Source of all values: a machine-learned model estimating the named method's output, not calculations or measurements. Some random noise has been added.

Based on ML-r2SCAN, the segregation energy (dopant energy at the best interface site minus that inside the semiconductor) for the MoSi2/Ge(001) interface with a single Si atom replacing Ge (remark: an idealized interface) is estimated at -0.4 eV.
For germanium containing interstitial Cu attached to a single Bi2V defect, the ML-HSE06 interstitial trapping energy (energy before capture minus energy after, neutral charge states throughout) is about 1.9 eV.
The short answer is that the ML-r2SCAN relaxed work of separation for an overlayer of Cu(111) on MnP-type NiSi(011) with an amount of O equivalent to 0.71 ML at the buried interface (remark: not checked against measurements) is 1.1 J/m2.
Note that the ML-HSE06 pair binding energy (energy of the isolated neutral defects minus that of the neutral pair) for Zn at an interstitial site with Ta at an interstitial site as its nearest neighbour in SiGe, ordered as zinc blende (the real alloy is random) is 1.0 eV.
The short answer is that the ML-HSE06 pairwise binding energy for the Ni interstitial trapped at the S vacancy in ZnS (F-43m) (remark: all defects neutral) is about 2.72 eV.
Within the ML-HSE06 approximation, the incremental binding energy (separate cluster and interstitial minus the combined complex, all neutral) for interstitial Co held at a vacancy with four S on neighbouring lattice sites in Ge (Fd-3m) takes the value 2.1 eV.
Density functional theory with ML-HSE06 puts the binding energy (drop in energy from two distant neutral defects to one neutral pair) for substitutional Ca as a nearest neighbour of an extra Au atom between lattice sites in silicon at about 2.8 eV.
ML-HSE06 predicts the incremental binding energy (separate cluster and interstitial minus the combined complex, all neutral) for interstitial N held at a cluster of one S substituted next to a vacancy in germanium to be about 2.8 eV.
In the case of the Sn_Si substitutional defect in the interfacial region of Sn/Si(111) (remark: an idealized interface), the bulk-to-interface segregation energy from ML-r2SCAN is about -0.5 eV.
Property: binding energy; system: one Mn atom in place of a host Mg atom next to a single Mg vacancy in MgO (Fm-3m) (remark: all defects neutral); ML-HSE06 value: 4.0 eV.
If ML-r2SCAN is used for Ta(110) on baddeleyite-type HfO2(-111) with S impurities at 1.0e15 cm⁻² where the two meet (remark: not checked against measurements), the resulting relaxed separation work is 0.0 J/m².
